Machine-learning estimates, not calculations

rhombohedral PdCoO2(01-12) grown on cubic BaSe(100); ML-estimated r²SCAN+rVV10 (remark: this method failed a lab check: work of separation); W_sep: 0.77 J/m2
Pd(001)/molybdenum disilicide-type MoSi2(001) interface; ML-estimated r²SCAN+rVV10 (remark: this method has passed no lab check, and failed one on pairs that react); W_sep: 4.85 J/m2
Sr(001)/cuprite-type Cu2O(111) interface; ML-estimated r²SCAN+rVV10 (remark: this method failed a lab check: a work of adhesion's change between two substrates); W_sep: 2.21 J/m2
hexagonal YCu5(0001) grown on orthorhombic YF3(010); ML-estimated r²SCAN+rVV10 (remark: this method failed a lab check: work of separation); W_sep: 0.73 J/m2
Fm-3m Ir2P(111) on Cmc21 Al4CO4(110); ML-estimated r²SCAN+rVV10 (remark: this method failed a lab check: work of separation); W_sep: 0.97 J/m2
cubic Laves phase YNi2(111) grown on cubic MgS(100); ML-estimated r²SCAN+rVV10 (remark: this method failed a lab check: work of separation); W_sep: 1.45 J/m2
P2/c ZnWO4(110) on R-3m MgB9N(10-11); ML-estimated r²SCAN+rVV10; W_sep: 2.32 J/m2
hexagonal AuSn(10-10) grown on hexagonal Li3As(0001); ML-estimated r²SCAN+rVV10 (remark: this method failed a lab check: work of separation); W_sep: 0.92 J/m2
P21/c MoO2(100) on I4/mcm Ta5Ge3(101); ML-estimated r²SCAN+rVV10; W_sep: 2.69 J/m2
α-MoB(001) grown on antifluorite Be2C(111); ML-estimated r²SCAN+rVV10 (remark: this method failed a lab check: work of separation); W_sep: 1.54 J/m2
WC-type MoP(10-11) grown on bcc Cr(110); ML-estimated r²SCAN+rVV10; W_sep: 4.12 J/m2
tetragonal InGaP2(100) [zincblende (110)] grown on trigonal CaMg2Sb2(0001); ML-estimated r²SCAN+rVV10; W_sep: 0.89 J/m2
I4/mcm Nb5Si3(100) on Pm-3m TmIn3(100); ML-estimated r²SCAN+rVV10; W_sep: 2.91 J/m2
tetragonal CrO2(101) grown on tetragonal ZnSnP2(101); ML-estimated r²SCAN+rVV10 (remark: this method failed a lab check: work of separation); W_sep: 1.12 J/m2
CsCl-type NdCd(100) grown on rock-salt MgO(100); ML-estimated r²SCAN+rVV10 (remark: this method failed a lab check: work of separation); W_sep: 0.78 J/m2
hcp Os(0001) grown on hexagonal WS2(0001); ML-estimated r²SCAN+rVV10 (remark: this method failed a lab check: work of separation); W_sep: 1.15 J/m2
hexagonal NdGa2(0001) grown on orthorhombic Sn2S3(101); ML-estimated r²SCAN+rVV10 (remark: this method failed a lab check: work of separation); W_sep: 2.11 J/m2
orthorhombic LaCrO3(100) grown on tetragonal MgF2(110); ML-estimated r²SCAN+rVV10; W_sep: 0.86 J/m2
I4/mmm OsAl2(101) on Immm Li2PdO2(001); ML-estimated r²SCAN+rVV10; W_sep: 1.83 J/m2
tetragonal NbAs(001) grown on tetragonal LaCuOS(001); ML-estimated r²SCAN+rVV10 (remark: this method failed a lab check: work of separation); W_sep: 2.46 J/m2
hexagonal ZrNi3(0001) grown on hexagonal SrPd5(11-21); ML-estimated r²SCAN+rVV10; W_sep: 3.37 J/m2
R-3m PtCoO2(01-12) on Fm-3m Pb(111); ML-estimated r²SCAN+rVV10; W_sep: 1.56 J/m2
D022 NbGa3(001) grown on orthorhombic CaAg(111); ML-estimated r²SCAN+rVV10; W_sep: 1.83 J/m2
Chevrel-phase Mo3Te4(10-11) grown on orthorhombic Sr2Sn(100); ML-estimated r²SCAN+rVV10 (remark: this method failed a lab check: work of separation); W_sep: 1.48 J/m2
orthorhombic PtGe2(010) grown on cubic KCl(100); ML-estimated r²SCAN+rVV10 (remark: this method failed a lab check: work of separation); W_sep: 0.25 J/m2
tetragonal PtS(100) grown on β-PbF2(111); ML-estimated r²SCAN+rVV10; W_sep: 0.68 J/m2
Fm-3m Fe3Si(100) on P-4m2 AlInAs2(100) [zincblende (110)]; ML-estimated r²SCAN+rVV10 (remark: this method failed a lab check: work of separation); W_sep: 2.4 J/m2
tetragonal GeO2(100) grown on trigonal SrMg2N2(10-11); ML-estimated r²SCAN+rVV10; W_sep: 0.99 J/m2
tetragonal ZrAl3(001) grown on cubic MgPd(111); ML-estimated r²SCAN+rVV10; W_sep: 3.25 J/m2
Ag(111)/BN(0001) (layered boron nitride type) interface; ML-estimated r²SCAN+rVV10 (remark: this method failed its lab check); W_sep: 0.45 J/m2
fcc Cu(100) grown on hexagonal NbN(10-12); ML-estimated r²SCAN+rVV10; W_sep: 3.36 J/m2
tetragonal InGaSb2(100) [zincblende (110)] grown on rhombohedral RbNdSe2(10-14); ML-estimated r²SCAN+rVV10; W_sep: 0.42 J/m2